Machine-learning estimates, not calculations

surrogate HSE06 run on SiGe (F-43m), diffusion of interstitial manganese, ordered zinc-blende, q=-1 finished: migration barrier = 0.76 eV
ML-estimated r²SCAN run on Si3N4 (P63/m), diffusion of interstitial tin, β-phase, q=+1 finished: migration barrier = 0.14 eV